A fitted model's guesses for materials that may not exist (not first-principles results)

We ran ML-r2SCAN meta-GGA on a neutral O vacancy in K3YMn2O7 [P63/mmc] and found that its change of the net moment by a vacancy is -0.003 μB.
We ran ML-r2SCAN meta-GGA on neutral V_Fe in SrFe₂Ge₂ [C2/m, monoclinic] and found that its change of the net moment by a vacancy is 2.691 μB.
When neutral V_Ni in Ce₂NiIr₃ [R3̄m, rhombohedral] is calculated with ML-r2SCAN meta-GGA, the change of the net moment by a vacancy is -0.002 μB.
We ran ML-r²SCAN+rVV10 on a neutral O vacancy in RbHgO [C2/m] and found that its change of the net moment by a vacancy is -0.003 μB.
When neutral V_C in C₈H₈ClNO [Cc, monoclinic] is calculated with ML-r2SCAN meta-GGA, the change of the net moment by a vacancy is 0.014 μB.
We ran ML-r2SCAN meta-GGA on a neutral Mn vacancy in MnCoIr4 [I4/m] and found that its change of the net moment by a vacancy is 3.426 μB.
We ran ML-r2SCAN meta-GGA on a neutral Pd vacancy in LaIr3Pd2 [P6/mmm] and found that its change of the net moment by a vacancy is 0.001 μB.
We ran ML-r2SCAN meta-GGA on neutral V_Cu in K₃CuGaSi₃ [Pmn2₁, orthorhombic] and found that its change of the net moment by a vacancy is 0.001 μB.
We ran ML-r2SCAN meta-GGA on neutral v_O in MgV₆O₁₅ [P1, triclinic] and found that its change of the net moment by a vacancy is 1.950 μB.
We ran ML-r2SCAN meta-GGA on neutral V_O in MnFeCrO₄ [Imma, orthorhombic] and found that its change of the net moment by a vacancy is -0.021 μB.
We ran ML-r2SCAN meta-GGA on neutral V_Se in KLuZnSe₃ [Cmcm, orthorhombic] and found that its change of the net moment by a vacancy is -0.001 μB.
When a neutral O vacancy in PbMnGeO5 [Pbam] is calculated with ML-r²SCAN+U, the change of the net moment by a vacancy is 0.041 μB.
When neutral V_Fe in Sc₂FeIr₅B₂ [P4/mbm, tetragonal] is calculated with ML-r2SCAN meta-GGA, the change of the net moment by a vacancy is -3.327 μB.
We ran ML-r2SCAN meta-GGA on neutral V_N in HfTiN₂ [P6₃/mmc, hexagonal] and found that its change of the net moment by a vacancy is 0.007 μB.
When neutral V_O in AgPtGaO₄ [Imma, orthorhombic] is calculated with ML-r2SCAN meta-GGA, the change of the net moment by a vacancy is 0.000 μB.
When neutral V_S in LuAgPuS₄ [P4₁22, tetragonal] is calculated with ML-r2SCAN meta-GGA, the change of the net moment by a vacancy is 1.563 μB.